crystal	symmetry	case	functional	remark	result
amorphous Fe76Si14P5Zr5	-	-	ML-r²SCAN	a learned potential made the glass	energy of formation -0.10 eV per atom
Lu2Ti3Ge3IrPd	Cmmm	-	ML-r²SCAN	-	unscreened plasma frequency 2.18 eV
ZnSnWO6	Pbcn	(111) surface	ML-r²SCAN	-	surface energy 0.98 J/m2
amorphous Al2O3-Y2O3-SiO2-P2O5 (27.9 mol% Y2O3, 19.8 mol% SiO2 and 6.3 mol% P2O5, balance Al2O3)	-	-	ML-r2SCAN+rVV10	a learned potential made the glass	material density 3.71 g/cm³
Mg3SnTe4 (magnesium tin telluride)	P-3m1	-	ML-r2SCAN+rVV10	-	estimated Eg 0.49 eV
EuGa2Ge2 (europium gallium germanide)	P-3m1	(0001) facet	ML-r²SCAN	-	work function Φ 4.40 eV
1L ZrSe2/As(01-12) interface	-	-	ML-r2SCAN+rVV10 with HSE06 band edges	this method failed a lab check	electron barrier height 0.23 eV
SmNbB4 (samarium niobium boride)	P6/mmm	-	ML-PBEsol	-	electrical resistivity at 300 K 8.6 μΩ·cm
NiSiS3	Fm-3m	-	ML-r2SCAN+rVV10	without LO-TO splitting	maximum zone-center phonon frequency (no LO-TO splitting) 507 cm⁻¹
KHgGa2F9 (potassium mercury gallium fluoride)	P1	-	ML-r²SCAN	-	modulus of rigidity 22.8 GPa
NiZnC (nickel zinc carbide)	F-43m	-	ML-G0W0 with spin-orbit coupling	-	estimated Eg 0.41 eV
MgPdW2O8 (magnesium palladium tungsten oxide)	P4_2/mmc	-	ML-r²SCAN	-	electron effective mass 3.6 m_e